{"formula": "CaZrAl13Si6", "sg": "Cmcm", "xc": "ML-DFT (r2SCAN)", "percentage of solar radiation absorbed by an opaque slab [%]": 26}
{"formula": "Gd2Au2Sn", "sg": "P4/mbm", "xc": "ML-DFT (r2SCAN)", "percentage of solar radiation absorbed by an opaque slab [%]": 40}
{"formula": "Y6Sc4In3Ag3", "sg": "I4/mmm", "xc": "ML-DFT (r2SCAN)", "percentage of solar radiation absorbed by an opaque slab [%]": 45}
{"formula": "Pt3GeSb2", "sg": "Cmcm", "xc": "ML-DFT (r2SCAN)", "percentage of solar radiation absorbed by an opaque slab [%]": 32}
{"formula": "Ta5Ti2V5B4", "sg": "P4mm", "xc": "ML-DFT (r2SCAN)", "percentage of solar radiation absorbed by an opaque slab [%]": 41}
{"formula": "NbSn4RhSe7", "sg": "P3m1", "xc": "ML-r2SCAN+rVV10", "percentage of solar radiation absorbed by an opaque slab [%]": 55}
{"formula": "ordered SrCaAl0.5In0.5Ni4As3", "sg": "Amm2", "xc": "ML-DFT (r2SCAN)", "percentage of solar radiation absorbed by an opaque slab [%]": 47}
{"formula": "La2Pd5Pt", "sg": "Pbam", "xc": "ML-DFT (r2SCAN)", "percentage of solar radiation absorbed by an opaque slab [%]": 52}
{"formula": "ThCuAl4", "sg": "Cmcm", "xc": "ML-DFT (r2SCAN)", "percentage of solar radiation absorbed by an opaque slab [%]": 34}
{"formula": "VNi9Si2", "sg": "P4/mmm", "xc": "ML-DFT (r2SCAN)", "percentage of solar radiation absorbed by an opaque slab [%]": 34}
{"formula": "Co8Ge", "sg": "I4/mmm", "xc": "ML-DFT (r2SCAN)", "percentage of solar radiation absorbed by an opaque slab [%]": 31}
{"formula": "ScIr2Rh", "sg": "Fm-3m", "xc": "ML-DFT (r2SCAN)", "percentage of solar radiation absorbed by an opaque slab [%]": 29}
{"formula": "FeGa5Al2", "sg": "P1", "xc": "ML-DFT (r2SCAN)", "percentage of solar radiation absorbed by an opaque slab [%]": 35}
{"formula": "Ba2Ga4Ag", "sg": "P2_1/m", "xc": "ML-DFT (r2SCAN)", "percentage of solar radiation absorbed by an opaque slab [%]": 44}
{"formula": "MgBi", "sg": "Pnma", "xc": "ML-DFT (r2SCAN)", "percentage of solar radiation absorbed by an opaque slab [%]": 46}
{"formula": "ScHf2B", "sg": "Cmcm", "xc": "ML-DFT (r2SCAN)", "percentage of solar radiation absorbed by an opaque slab [%]": 46}